Machine-learning estimates, not calculations

When the Mo_Zr substitutional defect paired with one Nb atom in place of a host Zr atom at nearest-neighbour distance in monoclinic ZrO2 is calculated with ML-HSE06, the reaction energy gain for Mo_Zr(+1) + Nb_Zr(+1) → Mo_Zr–Nb_Zr(+2) is -0.1 eV.

When the Ag_Al-Cr_i pair in B3 AlAs is calculated with estimated HSE06, the pair binding energy for a Fermi level at the conduction band's bottom is 0.45 eV.

When P_int with charge -1 in rutile GeO2 is calculated with ML-HSE06, the migration barrier is 1.63 eV.

When the Be interstitial paired with an extra Be atom between lattice sites at nearest-neighbour distance in wurtzite GaN is calculated with estimated HSE06, the binding energy when E_F lies at mid-gap is -1.53 eV.

We ran surrogate HSE06 on the Au_Si-Sn_Si complex in diamond cubic Si (space group Fd-3m) and found that its defect-pair binding energy for Au_Si(-1) + Sn_Si(0) → Au_Si–Sn_Si(-1) is 0.23 eV.

We ran estimated HSE06 on a complex of palladium replacing a carbon atom and interstitial nickel in C (space group Fd-3m) and found that its binding energy for Pd_C(-1) + Ni_i(0) → Pd_C–Ni_i(-1) is 2.6 eV.

When a pair made of Ba at the Hf position and the vanadium interstitial in monoclinic HfO2 is calculated with ML-HSE06, the pairing energy for Ba_Hf^{0} + vanadium_i^{3+} → (Ba_Hf-vanadium_i)^{3+} (positive = bound) is 0.36 eV.

We ran ML-estimated HSE06 on a nearest-neighbor pair of substitutional Ca on the Si sublattice and C at a Si site in beta-Si3N4 and found that its equilibrium binding energy at mid-gap is 1.1 eV.